These calculated values have been blurred a little, so none is exact

baddeleyite-type HfO2, V_O–Lu_Hf center / approximate hybrid DFT (HSE06) / binding energy (positive if they attract) (Lu_Hf(-1) + v_O(+1) → Lu_Hf–v_O(0)): 0.4 eV